Rough figures, taken from calculations and perturbed at random

* Hf0.5Zr0.5O2 in hafnia's polar orthorhombic form, with Hf and Zr in alternate (001) planes, Mg_Hf-Si_Hf pair: approximate HSE06 (remark: the host may rearrange around Mg_Hf–Si_Hf(0)) transition level above valence band (0/-2) 1.84 eV
* wurtzite GaN, Cd in place of one Ga atom paired with a vacancy on the Ga site: approximate HSE06 (remark: Cd_Ga–v_Ga can rearrange into a lower defect) transition level above valence band (-2/-3) 2.14 eV